# A fitted model's guesses for possibly hypothetical materials

ML-r²SCAN predicts that AgBSe2 (space group I-42d) (remark: without LO-TO splitting) has a highest zone-center phonon frequency of 578 cm-1.

ML-r²SCAN gives ZrNiAs5 (space group R3m) (remark: without LO-TO splitting) a highest zone-center phonon frequency of 272 cm-1.

ML-r2SCAN+U gives Cd4Ta2O9 (space group P-3c1) (remark: without LO-TO splitting) a highest zone-center phonon frequency of 768 cm-1.

ML-r2SCAN+rVV10 predicts that GeH2 (space group C2/m) (remark: without LO-TO splitting) has a highest zone-center phonon frequency of 2669 cm-1.

ML-r²SCAN predicts that CaCr4Se8 (space group F-43m) (remark: without LO-TO splitting) has a highest zone-center phonon frequency of 282 cm-1.

ML-r²SCAN predicts that CoHg2GaS4 (space group P2221) (remark: without LO-TO splitting) has a highest zone-center phonon frequency of 365 cm-1.

ML-r²SCAN gives CuIn15O24 (space group R-3) (remark: without LO-TO splitting) a highest zone-center phonon frequency of 647 cm-1.

ML-r2SCAN+U gives SrMnGeO5 (space group Cmce) (remark: without LO-TO splitting) a highest zone-center phonon frequency of 840 cm-1.

ML-r2SCAN+U predicts that Cs6Cd2NiO6 (space group P-1) (remark: without LO-TO splitting) has a highest zone-center phonon frequency of 589 cm-1.

ML-r2SCAN0 predicts that Sr2SiO4 (space group I4/mmm) (remark: without LO-TO splitting) has a highest zone-center phonon frequency of 696 cm-1.

ML-r²SCAN predicts that BaF4 (space group Fdd2) (remark: without LO-TO splitting) has a highest zone-center phonon frequency of 554 cm-1.

ML-HSEsol gives Y5Zn2In5Hg3S20 (space group P-1) (remark: without LO-TO splitting) a highest zone-center phonon frequency of 386 cm-1.

ML-r2SCAN+rVV10 predicts that Sr2Ca(PO4)2 (space group P21/c) (remark: without LO-TO splitting) has a highest zone-center phonon frequency of 1109 cm-1.

ML-r2SCAN+rVV10 gives CaPdSe2 (space group Pmn21) (remark: without LO-TO splitting) a highest zone-center phonon frequency of 256 cm-1.

ML-r2SCAN+U predicts that NaLi4CuCo3Si3O12 (space group Pc) (remark: without LO-TO splitting) has a highest zone-center phonon frequency of 984 cm-1.

ML-r2SCAN+rVV10 predicts that In2Sn4Se4S3 (space group I-42d) (remark: without LO-TO splitting) has a highest zone-center phonon frequency of 272 cm-1.

ML-r2SCAN+rVV10 predicts that GeTa2O7 (space group Cm) (remark: without LO-TO splitting) has a highest zone-center phonon frequency of 974 cm-1.

ML-r²SCAN predicts that Ca6ZrS8 (space group Fm-3m) (remark: without LO-TO splitting) has a highest zone-center phonon frequency of 316 cm-1.

ML-HSE gives Ca2Zn2(CN2)N2 (space group R-3m) (remark: without LO-TO splitting) a highest zone-center phonon frequency of 2238 cm-1.

ML-r²SCAN gives SnB4O7 (space group P42/mnm) (remark: without LO-TO splitting) a highest zone-center phonon frequency of 1290 cm-1.

ML-r2SCAN+U gives Mn2Sb3O5I3 (space group P-1) (remark: without LO-TO splitting) a highest zone-center phonon frequency of 678 cm-1.

ML-r2SCAN+rVV10 predicts that Sr7CaCdO9 (space group Pnnm) (remark: without LO-TO splitting) has a highest zone-center phonon frequency of 469 cm-1.

ML-r2SCAN+rVV10 gives NaCaPS4 (space group P21/m) (remark: without LO-TO splitting) a highest zone-center phonon frequency of 584 cm-1.

ML-r²SCAN predicts that CuMg2BS4 (space group I-4) (remark: without LO-TO splitting) has a highest zone-center phonon frequency of 570 cm-1.

ML-r2SCAN+U predicts that Ba2CaCuFe2Cl14 (space group C2/c) (remark: without LO-TO splitting) has a highest zone-center phonon frequency of 357 cm-1.

ML-r²SCAN predicts that TaCu2 (space group P63/mmc) (remark: without LO-TO splitting) has a highest zone-center phonon frequency of 302 cm-1.

ML-r2SCAN+U gives BaBi2O4 (space group C2/c) (remark: without LO-TO splitting) a highest zone-center phonon frequency of 629 cm-1.

ML-r²SCAN gives Ba3Sb2P4 (space group Aem2) (remark: without LO-TO splitting) a highest zone-center phonon frequency of 358 cm-1.

ML-HSEsol gives Ba2NiO2Cl2 (space group C2/m) (remark: without LO-TO splitting) a highest zone-center phonon frequency of 624 cm-1.

ML-r2SCAN+rVV10 predicts that Cs2BaThSn4 (space group I-4) (remark: without LO-TO splitting) has a highest zone-center phonon frequency of 166 cm-1.

ML-r2SCAN+U predicts that La2NiSiO6 (space group R-3) (remark: without LO-TO splitting) has a highest zone-center phonon frequency of 770 cm-1.

ML-r²SCAN gives Na2GeP2O7 (space group P-1) (remark: without LO-TO splitting) a highest zone-center phonon frequency of 1213 cm-1.